Predictions of a model fitted to DFT for known or invented materials (not calculations).

Q: What does ML-DFT-r2SCAN give for U<sub>2</sub>LuO<sub>2</sub>Se<sub>3</sub> in I4/mmm?
A: The α<sub>V</sub>/3 at 300 K is 11.1 10⁻⁶/K.

Task: estimate the ML-DFT-r2SCAN result for Rh<sub>3</sub>Pd<sub>2</sub>Mg<sub>2</sub> in C2/m.
Answer: bulk modulus B<sub>0</sub> 154 GPa

Task: estimate the ML-DFT-r2SCAN result for NiFe<sub>3</sub>Sb<sub>7</sub> in Pnma.
Answer: shear modulus 62 GPa

Q: What does ML-DFT-r2SCAN give for NbGaO<sub>4</sub> in Cmmm?
A: The bulk modulus B<sub>0</sub> is 219 GPa.

Q: What does ML-DFT-r2SCAN give for ScAsO<sub>4</sub> in Pnma (remark: without LO-TO splitting)?
A: The highest optical phonon frequency at Γ is 941 1/cm.

Q: What does ML-r2SCAN+rVV10 give for a CaMg<sub>2</sub>N<sub>2</sub>(0001) [P-3m1]/CsCl(110) [Pm-3m] junction, fit 3 (remark: this method failed a lab check)?
A: The work of separation W<sub>sep</sub> is 0.29 J m⁻².

Task: estimate the ML-DFT-r2SCAN result for crystalline Ta<sub>3</sub>Pt on an a-Al<sub>2</sub>O<sub>3</sub> substrate (remark: a learned potential made the glass).
Answer: rigid work of separation 3.25 J m⁻²

Q: What does ML-r2SCAN+rVV10 give for a GaSb(110) [F-43m]/LaRh(010) [Cmcm] junction (remark: this method failed a lab check)?
A: The work of separation W<sub>sep</sub> is 1.55 J m⁻².

Q: What does ML-r2SCAN+rVV10 give for Sc7CI12 in R3?
A: The shear modulus is 18.4 GPa.

Task: estimate the ML-r2SCAN+rVV10 with HSE06 band edges result for SnO(001) [P4/nmm] on Sr<sub>2</sub>Ta<sub>2</sub>O<sub>7</sub>(010) [Cmcm].
Answer: valence band offset ΔE<sub>v</sub> (positive if lower in Sr<sub>2</sub>Ta<sub>2</sub>O<sub>7</sub>) 3.00 eV

Q: What does ML-r2SCAN+rVV10 give for TiAlSbO<sub>6</sub> in Pna2<sub>1</sub>?
A: The ΔH<sub>f</sub> is -2.72 eV/atom.

Task: estimate the ML-r2SCAN+rVV10 result for Bi<sub>3</sub>Rb<sub>2</sub>K in I4mm.
Answer: bulk modulus B<sub>0</sub> 12.8 GPa

Q: What does ML-DFT-r2SCAN give for EuSrB<sub>8</sub>H<sub>14</sub> in R-3m?
A: The static k value is 7.1.

Q: What does ML-r2SCAN+rVV10 give for an Os<sub>2</sub>TaLu(111) slab in Fm-3m?
A: The γ<sub>surf</sub> is 3.15 J m⁻².

Q: What does ML-DFT-r2SCAN give for an Y<sub>6</sub>Ag<sub>5</sub>Sb<sub>4</sub>Pd<sub>16</sub>Pt<sub>3</sub>(104) slab in P4mm?
A: The WF is 4.25 eV.

Q: What does ML-RPBE give for a Ru<sub>5</sub>Ge(10-10) slab in P-3m1?
A: The RPBE adsorption energy of C is 1.47 eV.